Source of all values: a machine-learned model estimating the named method's output, not calculations or measurements. Some random noise has been added.

Next is a Re(Ge)-Feᵢ pair in zinc-blende SiGe (No. 216, ordered alloy structure), where surrogate HSE puts the Eb (> 0 is attractive) for neutral pair from neutral constituents at 1.72 eV.
Evaluating the interstitial trapping energy for the Nb interstitial attached to the vacancy-dopant cluster TeV in Si (silicon) (remark: all defects neutral) with surrogate HSE gives 2.72 eV.
The surrogate HSE number for the E_bind (positive = bound) for neutral pair from neutral constituents of a defect pair of interstitial Cr and Sr at a substitutional site in germanium (Ge) is 2.0 eV.
Q: What is the surrogate HSE association energy for neutral pair from neutral constituents (energy released on pairing) for a silicon vacancy complexed with zirconium in an interstitial position in zinc-blende GeSi (#216, ordered arrangement of the alloy atoms)? A: about 2.7 eV.
The surrogate HSE prediction for the sequential binding energy (energy with which the preformed neutral cluster holds one further neutral interstitial) of W at an interstitial site held at the dopant-decorated vacancy Te3V in diamond cubic Si (No. 227) is 1.25 eV.
Based on surrogate HSE, the overall binding energy for a vacant site bordered by two Te and one C in substitutional positions in germanium (remark: all defects neutral) is estimated at 5.0 eV.
Property: binding energy of the complex (neutral defects, positive if bound); system: a Ti_Ge-Te_Ge pair in germanium; surrogate HSE value: 1.2 eV.
For a system consisting of a vacancy with one As and two In on neighbouring lattice sites in Si-I, the surrogate HSE overall cluster binding energy (all species neutral, positive when more stable than the fully separated parts) is 5.2 eV.
Density functional theory with surrogate HSE puts the binding energy (neutral pair from neutral constituents, positive if bound) for a vanadium interstitial defect complexed with a Sn-on-Ge substitution in zinc blende Si0.5Ge0.5 (ordered alloy structure) at about 0.4 eV.
Question: For the Al interstitial trapped by a vacancy with one Ga on neighbouring lattice sites in diamond-cubic germanium (Fd-3m), what is the interstitial detachment energy (cost of moving the added interstitial far from the cluster, all species neutral) in surrogate HSE? Answer: about 4.9 eV.
Turning to a vacancy of Si next to Fe on Si's site in diamond cubic Si (Fd-3m), the surrogate HSE complex binding energy (energy released on pairing) for neutral pair from neutral constituents amounts to about 2.3 eV.
The surrogate HSE result for the complex binding energy (positive means attraction) for neutral defects of the W-Hf pair (W_i–Hf_i) in α-germanium is 1.6 eV.
Next is a C–Cd defect pair (C$_\text{Ge}$–Cd$_\text{Ge}$) in diamond-cubic Ge, where surrogate HSE puts the binding energy (positive if they attract) (between neutral defects) at 0.6 eV.
